Machine-learning estimates, not calculations

compound  theory  interface separation energy [J m⁻²]
Fd-3m Bi2Ir2O7(100) on Fd-3m YRh2(100)  ML-predicted r²SCAN+rVV10  4.51